At the ML-r2SCAN level, Ti₃AlC₂ on a GaAs (100) substrate shows an interfacial energy of -0.8 J/m2.
According to ML-r2SCAN+rVV10, KOsOF4 (space group C2/m) has an effective hole mass of 4 m_0.
According to ML-HSE06, Sr₃BeCd₂O₁₀ (space group #160) has an estimated VBM–CBM gap of 3.4 eV.
At the ML-r2SCAN level, the (101̄) face of AgH₇C₅O₂ (space group #14) shows a surface energy σ of 0.1 J/m2.